1. tetragonal SrNi2Sb2 [No. 139]: ML-DFT-r2SCAN Drude plasma energy ħΩ_p 4.5 eV
2. InS(010) (Pnnm)/MoSn2(0001) (P63/mmc) interface, fit 2: ML-r2SCAN+rVV10 (remark: this method failed a lab check) work of separation 1.1 J m⁻²
3. Y3Sb7Pb3Se3S12 [R3c]: ML-DFT-r2SCAN formation energy -0.9 eV/atom
4. monoclinic Gd2BaZrO6 [No. 12]: ML-DFT-r2SCAN (remark: without LO-TO splitting) highest optical phonon frequency at Γ 685 cm^-1
5. Ca0.5Pb0.5Zr0.5Ge0.5O3/LaxY1−xScO3 (x = 0.5) grown on K0.5Na0.5Ta0.25Nb0.75O3(001): an ML model of a dielectric-dependent hybrid + spin-orbit coupling (remark: this method failed a lab check) conduction band step from Ca0.5Pb0.5Zr0.5Ge0.5O3 to La0.5Y0.5ScO3 0.9 eV
6. KTaO3/PbHfO3 grown on KTa0.75Nb0.25O3(001): an ML model of a dielectric-dependent hybrid + spin-orbit coupling (remark: this method failed a lab check) valence band step from PbHfO3 to KTaO3 -0.9 eV
7. trigonal Ba3CaAl8O16 [No. 162], point defect C_O: an ML model of the study of a defect (r2SCAN, against HSE06's band edges) (remark: further charges may be stable) mid-gap defect formation energy in the most favourable chemical-potential limit 3.8 eV
8. Mo2N on ZnO(0001): ML-r2SCAN with HSE06 band edges (remark: this method failed a lab check) electron injection barrier -0.2 eV
9. triclinic Sr2MgP20 [No. 2]: ML-DFT-HSE06 ion-clamped dielectric constant 7.9
10. orthorhombic CuNiF5 [No. 71]: ML-r2SCAN+U and HSE06 ion-clamped dielectric constant 3.4
11. rhombohedral InTaF6 [No. 148], point defect F_i: ML-DD-RSH-CAM (remark: further charges may be stable) (0/-1) charge transition level above the VBM 2.4 eV
12. orthorhombic La2AgAlS5 [No. 36]: ML-r2SCAN+rVV10, averaged at 300 K direction-averaged hole mass 1.2 m_e
13. c-BN(001)–Ta5As4 interface: ML-DFT-r2SCAN interfacial energy 4.3 J m⁻²
14. NaScPo2 [R-3m], (10-14) surface: ML-DFT-r2SCAN ionization energy 4.6 eV
15. orthorhombic Ho2HgPb3 (011) surface [No. 38]: ML-DFT-r2SCAN surface formation energy 0.7 J m⁻²
16. amorphous Al83Hf17 oxynitride with 38% N: ML-r2SCAN+rVV10 (remark: a learned potential made the glass) density 4.6 g cm⁻³
17. tetragonal LaPdBN [No. 129]: ML-DFT-r2SCAN formation energy -1.1 eV/atom
18. monoclinic Sr2UAg7Se2S6 [No. 4]: ML-DFT-r2SCAN shear modulus 17 GPa
19. BeO(11-20) (P63mc)/La2TiO5(100) (Pnma) heterointerface, fit 2: ML-r2SCAN+rVV10 with HSE06 band edges valence band step from La2TiO5 to BeO -0.7 eV
20. MgZnIn14 [P4/mmm]: ML-DFT-r2SCAN estimated energy gap 0.0 eV
21. amorphous Sc42Ge17Te41: ML-r2SCAN+rVV10 (remark: a learned potential made the glass) density 4.8 g cm⁻³
22. tetragonal Be4CdPo4Te [No. 82], point defect H_i: an ML model of the study of a defect (r2SCAN, against HSE06's band edges) (remark: further charges may be stable) mid-gap defect formation energy in the most favourable chemical-potential limit 1.3 eV
23. tetragonal Cs4GeO4 (101) surface [No. 87]: an ML model of the study of adsorption in HSE06+D4 (starting from r2SCAN's structures) H adsorption energy (HSE06+D4) -0.1 eV
24. amorphous Si63B31Al6 oxide: ML-DFT-r2SCAN (remark: a learned potential made the glass) DC dielectric constant 3.8